Crystal; Symmetry; Theory; Optical permittivity ε_opt
SnBaSb2S6; P6_3/mmc, No. 194; ML-r²SCAN; 7.49